- InAs0.625P0.375/In0.6875Al0.3125As0.625Sb0.375 on InP(001): ML-HSE06 + spin-orbit coupling (remark: this method failed a lab check) conduction-band offset (In₀.₆₈₇₅Al₀.₃₁₂₅As₀.₆₂₅Sb₀.₃₇₅ minus InAs₀.₆₂₅P₀.₃₇₅) 0.44 eV
- Si0.4375Ge0.5625/Si0.125Ge0.875 on Si0.65625Ge0.34375(001): ML-HSE06 + spin-orbit coupling (remark: this method failed a lab check) conduction-band offset (Si₀.₁₂₅Ge₀.₈₇₅ minus Si₀.₄₃₇₅Ge₀.₅₆₂₅) 0.13 eV
- InAlAs (In fraction 0.5625)–HgMgS (Hg fraction 0.375) heterointerface on a (001) InP substrate: ML-HSE06 + spin-orbit coupling (remark: this method failed a lab check) conduction-band offset (Hg₀.₃₇₅Mg₀.₆₂₅S minus In₀.₅₆₂₅Al₀.₄₃₇₅As) -0.25 eV
- GaSb–In₀.₅₆₂₅Al₀.₄₃₇₅As₀.₆₈₇₅P₀.₃₁₂₅ heterointerface on a (001) GaAs substrate: ML-HSE06 + spin-orbit coupling (remark: this method failed a lab check) conduction-band offset (In₀.₅₆₂₅Al₀.₄₃₇₅As₀.₆₈₇₅P₀.₃₁₂₅ minus GaSb) -0.02 eV
- AlP/In0.0625Al0.9375As0.375Sb0.625 on GaP(110): ML-HSE06 + spin-orbit coupling (remark: this method failed a lab check) conduction-band offset (In₀.₀₆₂₅Al₀.₉₃₇₅As₀.₃₇₅Sb₀.₆₂₅ minus AlP) -0.23 eV
- InSb–InP heterointerface on a (001) InP substrate: ML-HSE06 + spin-orbit coupling (remark: this method failed a lab check) conduction-band offset (InP minus InSb) -0.06 eV
- AlAsSb (Sb fraction 0.1875)–AlAsSb (Sb fraction 0.625) heterointerface on a (001) GaP substrate: ML-HSE06 + spin-orbit coupling (remark: this method failed a lab check) conduction-band offset (AlAs₀.₃₇₅Sb₀.₆₂₅ minus AlAs₀.₈₁₂₅Sb₀.₁₈₇₅) -0.06 eV
- MgS/In0.125Al0.875As0.625Sb0.375 on GaAs(001): ML-HSE06 + spin-orbit coupling (remark: this method failed a lab check) conduction-band offset (In₀.₁₂₅Al₀.₈₇₅As₀.₆₂₅Sb₀.₃₇₅ minus MgS) -0.26 eV
- InGaAs (In fraction 0.5625)–GaAsSb (Sb fraction 0.5625) heterointerface on a (001) In₀.₅₆₂₅Ga₀.₄₃₇₅As substrate: ML-HSE06 + spin-orbit coupling (remark: this method failed a lab check) conduction-band offset (GaAs₀.₄₃₇₅Sb₀.₅₆₂₅ minus In₀.₅₆₂₅Ga₀.₄₃₇₅As) 0.51 eV
- InGaAs (In fraction 0.5)–InAs heterointerface on a (001) InP substrate: ML-HSE06 + spin-orbit coupling (remark: this method failed a lab check) conduction-band offset (InAs minus In₀.₅Ga₀.₅As) -0.19 eV
- Al₀.₇₅Ga₀.₂₅As₀.₁₈₇₅Sb₀.₈₁₂₅–Al₀.₂₅Ga₀.₇₅As₀.₀₆₂₅Sb₀.₉₃₇₅ heterointerface on a (110) GaSb substrate: ML-HSE06 + spin-orbit coupling (remark: this method failed a lab check) conduction-band offset (Al₀.₂₅Ga₀.₇₅As₀.₀₆₂₅Sb₀.₉₃₇₅ minus Al₀.₇₅Ga₀.₂₅As₀.₁₈₇₅Sb₀.₈₁₂₅) -0.29 eV
- MgS0.25Te0.75/In0.6875Al0.3125As0.75Sb0.25 on CdTe(001): ML-HSE06 + spin-orbit coupling (remark: this method failed a lab check) conduction-band offset (In₀.₆₈₇₅Al₀.₃₁₂₅As₀.₇₅Sb₀.₂₅ minus MgS₀.₂₅Te₀.₇₅) -1.31 eV
- GaAsP (P fraction 0.0625)–AlAs heterointerface on a (110) GaAs substrate: ML-HSE06 + spin-orbit coupling (remark: this method failed a lab check) conduction-band offset (AlAs minus GaAs₀.₉₃₇₅P₀.₀₆₂₅) 0.06 eV
- In₀.₂₅Al₀.₁₈₇₅Ga₀.₅₆₂₅As–AlPSb (Sb fraction 0.0625) heterointerface on a (001) GaAs substrate: ML-HSE06 + spin-orbit coupling (remark: this method failed a lab check) conduction-band offset (AlP₀.₉₃₇₅Sb₀.₀₆₂₅ minus In₀.₂₅Al₀.₁₈₇₅Ga₀.₅₆₂₅As) -0.27 eV
- InGaN (In fraction 0.125)–In₀.₃₁₂₅Al₀.₄₃₇₅Ga₀.₂₅N heterointerface on a (0001) GaN substrate: ML-HSE06 + spin-orbit coupling (remark: this method failed a lab check) conduction-band offset (In₀.₃₁₂₅Al₀.₄₃₇₅Ga₀.₂₅N minus In₀.₁₂₅Ga₀.₈₇₅N) -0.04 eV
- In₀.₁₈₇₅Ga₀.₈₁₂₅As₀.₆₈₇₅Sb₀.₃₁₂₅–AlGaAs (Al fraction 0.8125) heterointerface on a (001) GaAs substrate: ML-HSE06 + spin-orbit coupling (remark: this method failed a lab check) conduction-band offset (Al₀.₈₁₂₅Ga₀.₁₈₇₅As minus In₀.₁₈₇₅Ga₀.₈₁₂₅As₀.₆₈₇₅Sb₀.₃₁₂₅) 0.26 eV
- InGaAs (In fraction 0.5625)–In₀.₃₇₅Al₀.₆₂₅As₀.₆₈₇₅P₀.₃₁₂₅ heterointerface on a (001) In₀.₂₅Ga₀.₇₅As substrate: ML-HSE06 + spin-orbit coupling (remark: this method failed a lab check) conduction-band offset (In₀.₃₇₅Al₀.₆₂₅As₀.₆₈₇₅P₀.₃₁₂₅ minus In₀.₅₆₂₅Ga₀.₄₃₇₅As) 0.78 eV
- In₀.₂₅Ga₀.₇₅As₀.₂₅Sb₀.₇₅–In₀.₇₅Al₀.₂₅As₀.₂₅P₀.₇₅ heterointerface on a (001) GaSb substrate: ML-HSE06 + spin-orbit coupling (remark: this method failed a lab check) conduction-band offset (In₀.₇₅Al₀.₂₅As₀.₂₅P₀.₇₅ minus In₀.₂₅Ga₀.₇₅As₀.₂₅Sb₀.₇₅) 0.09 eV
- InGaP (In fraction 0.5)–In₀.₁₈₇₅Ga₀.₈₁₂₅As₀.₀₆₂₅P₀.₉₃₇₅ heterointerface on a (001) In₀.₀₆₂₅Al₀.₉₃₇₅P substrate: ML-HSE06 + spin-orbit coupling (remark: this method failed a lab check) conduction-band offset (In₀.₁₈₇₅Ga₀.₈₁₂₅As₀.₀₆₂₅P₀.₉₃₇₅ minus In₀.₅Ga₀.₅P) 0.10 eV
- In₀.₂₅Al₀.₇₅As₀.₆₈₇₅Sb₀.₃₁₂₅–In₀.₂₅Al₀.₇₅As₀.₅Sb₀.₅ heterointerface on a (001) InP substrate: ML-HSE06 + spin-orbit coupling (remark: this method failed a lab check) conduction-band offset (In₀.₂₅Al₀.₇₅As₀.₅Sb₀.₅ minus In₀.₂₅Al₀.₇₅As₀.₆₈₇₅Sb₀.₃₁₂₅) 0.05 eV
- AlGaN (Al fraction 0.4375)–In₀.₁₂₅Al₀.₃₇₅Ga₀.₅N heterointerface on a (101̄0) Al₀.₁₈₇₅Ga₀.₈₁₂₅N substrate: ML-HSE06 + spin-orbit coupling (remark: this method failed a lab check) conduction-band offset (In₀.₁₂₅Al₀.₃₇₅Ga₀.₅N minus Al₀.₄₃₇₅Ga₀.₅₆₂₅N) -0.43 eV
- In0.75Al0.1875Ga0.0625As/In0.0625Al0.9375Sb on In0.375Al0.625As(001): ML-HSE06 + spin-orbit coupling (remark: this method failed a lab check) conduction-band offset (In₀.₀₆₂₅Al₀.₉₃₇₅Sb minus In₀.₇₅Al₀.₁₈₇₅Ga₀.₀₆₂₅As) 0.68 eV
- InAlP (In fraction 0.875)–Al₀.₆₂₅Ga₀.₃₇₅As₀.₄₃₇₅Sb₀.₅₆₂₅ heterointerface on a (110) GaAs substrate: ML-HSE06 + spin-orbit coupling (remark: this method failed a lab check) conduction-band offset (Al₀.₆₂₅Ga₀.₃₇₅As₀.₄₃₇₅Sb₀.₅₆₂₅ minus In₀.₈₇₅Al₀.₁₂₅P) 0.08 eV
- In0.75Al0.25As/InAs0.1875P0.75Sb0.0625 on In0.875Al0.125As(001): ML-HSE06 + spin-orbit coupling (remark: this method failed a lab check) conduction-band offset (InAs₀.₁₈₇₅P₀.₇₅Sb₀.₀₆₂₅ minus In₀.₇₅Al₀.₂₅As) 0.00 eV
- GaAs–In₀.₂₅Al₀.₇₅As₀.₃₁₂₅P₀.₆₈₇₅ heterointerface on a (110) Ge substrate: ML-HSE06 + spin-orbit coupling (remark: this method failed a lab check) conduction-band offset (In₀.₂₅Al₀.₇₅As₀.₃₁₂₅P₀.₆₈₇₅ minus GaAs) 0.05 eV
- GaAsP (P fraction 0.1875)–InGaAs (In fraction 0.25) heterointerface on a (001) AlP substrate: ML-HSE06 + spin-orbit coupling (remark: this method failed a lab check) conduction-band offset (In₀.₂₅Ga₀.₇₅As minus GaAs₀.₈₁₂₅P₀.₁₈₇₅) -0.37 eV
- In₀.₆₈₇₅Al₀.₁₂₅Ga₀.₁₈₇₅As₀.₁₈₇₅P₀.₈₁₂₅–InAs₀.₃₇₅P₀.₅Sb₀.₁₂₅ heterointerface on a (110) InAs substrate: ML-HSE06 + spin-orbit coupling (remark: this method failed a lab check) conduction-band offset (InAs₀.₃₇₅P₀.₅Sb₀.₁₂₅ minus In₀.₆₈₇₅Al₀.₁₂₅Ga₀.₁₈₇₅As₀.₁₈₇₅P₀.₈₁₂₅) -0.10 eV
- ZnSe–ZnSTe (Te fraction 0.3125) heterointerface on a (001) Hg₀.₁₈₇₅Zn₀.₈₁₂₅S substrate: ML-HSE06 + spin-orbit coupling (remark: this method failed a lab check) conduction-band offset (ZnS₀.₆₈₇₅Te₀.₃₁₂₅ minus ZnSe) 0.09 eV
- In0.5Al0.5As/In0.625Ga0.375P on Ge(110): ML-HSE06 + spin-orbit coupling (remark: this method failed a lab check) conduction-band offset (In₀.₆₂₅Ga₀.₃₇₅P minus In₀.₅Al₀.₅As) 0.05 eV
- MgS0.9375Se0.0625/Al0.25Ga0.75P on GaAs(001): ML-HSE06 + spin-orbit coupling (remark: this method failed a lab check) conduction-band offset (Al₀.₂₅Ga₀.₇₅P minus MgS₀.₉₃₇₅Se₀.₀₆₂₅) -0.47 eV
- SiGe (Ge fraction 0.75)–GaAsSb (Sb fraction 0.9375) heterointerface on a (001) InP substrate: ML-HSE06 + spin-orbit coupling (remark: this method failed a lab check) conduction-band offset (GaAs₀.₀₆₂₅Sb₀.₉₃₇₅ minus Si₀.₂₅Ge₀.₇₅) 0.58 eV
- ZnCdSe (Zn fraction 0.1875)–GaAsSb (Sb fraction 0.3125) heterointerface on a (110) GaSb substrate: ML-HSE06 + spin-orbit coupling (remark: this method failed a lab check) conduction-band offset (GaAs₀.₆₈₇₅Sb₀.₃₁₂₅ minus Zn₀.₁₈₇₅Cd₀.₈₁₂₅Se) -0.17 eV